Output of a DFT surrogate for materials that may not exist (not first-principles results)

At the ML-r2SCAN+U level, orthorhombic NbAlCrHgO8 (space group Iba2) shows a vibrational free energy (600 K) of -46 meV/atom.
At the ML-r2SCAN+rVV10 level, orthorhombic Re2O5(WO4)2 (space group Pba2) shows a vibrational free energy (600 K) of -43 meV/atom.
According to ML-r2SCAN, hexagonal Ta4AlN3 (space group P63/mmc) has a vibrational free energy (600 K) of -69 meV/atom.
According to ML-r2SCAN+rVV10, rhombohedral CsSmS2 (space group R-3m) has a vibrational free energy (600 K) of -185 meV/atom.
According to ML-r2SCAN, Ba2BiTaO6 (space group P21/c) has a vibrational free energy (600 K) of -122 meV/atom.
According to ML-r2SCAN, tetragonal Ni2P (space group P4/nmm) has a vibrational free energy (600 K) of -114 meV/atom.
At the ML-r2SCAN level, orthorhombic MgGa3CoNi (space group Fmmm) shows a vibrational free energy (600 K) of -147 meV/atom.
At the ML-r2SCAN level, cubic TiAl3 (space group Pm-3m) shows a vibrational free energy (600 K) of -78 meV/atom.
According to ML-r2SCAN, monoclinic Ba2Lu2O5 (space group C2/m) has a vibrational free energy (600 K) of -110 meV/atom.
At the ML-r2SCAN+U level, orthorhombic ZnMgPtO4 (space group Imma) shows a vibrational free energy (600 K) of -28 meV/atom.
At the ML-r2SCAN+rVV10 level, orthorhombic Ca3In2As4 (space group Pnnm) shows a vibrational free energy (600 K) of -177 meV/atom.
At the ML-r2SCAN+rVV10 level, monoclinic Sr2P4S9 (space group C2/m) shows a vibrational free energy (600 K) of -114 meV/atom.
At the ML-r2SCAN+rVV10 level, orthorhombic KBa2SrPOTe (space group Imm2) shows a vibrational free energy (600 K) of -205 meV/atom.
According to ML-r2SCAN+rVV10, Ni4SrS5 (space group Immm) has a vibrational free energy (600 K) of -125 meV/atom.
At the ML-r2SCAN level, BaSr3Cr4Pt4O24 (space group P312) shows a vibrational free energy (600 K) of -52 meV/atom.
According to ML-r2SCAN, monoclinic K3SbO4 (space group C2/c) has a vibrational free energy (600 K) of -110 meV/atom.
According to ML-r2SCAN, CuHfO3 (space group P-1) has a vibrational free energy (600 K) of -55 meV/atom.
According to ML-r2SCAN, tetragonal Y2Ag17 (space group P422) has a vibrational free energy (600 K) of -225 meV/atom.
According to ML-r2SCAN+U, triclinic V14O15 (space group P-1) has a vibrational free energy (600 K) of -33 meV/atom.
According to ML-r2SCAN+U, rhombohedral TlMgF6 (space group R-3) has a vibrational free energy (600 K) of -111 meV/atom.
According to ML-r2SCAN, monoclinic Li4BeZnBr8 (space group P21/c) has a vibrational free energy (600 K) of -183 meV/atom.
According to ML-r2SCAN, monoclinic MgW2O7 (space group P21/c) has a vibrational free energy (600 K) of -39 meV/atom.
According to ML-r2SCAN, SrCo2As4 (space group Fddd) has a vibrational free energy (600 K) of -151 meV/atom.
At the ML-r2SCAN level, AgNbO3 (space group P-1) shows a vibrational free energy (600 K) of -87 meV/atom.